Estimates from a network trained on simulations for materials that may not exist

ML-DFT-r2SCAN predicts that a (114)-oriented CdBeSi₂P₄ surface (I-4, #82) has an ionization potential (IP) of 5.54 eV.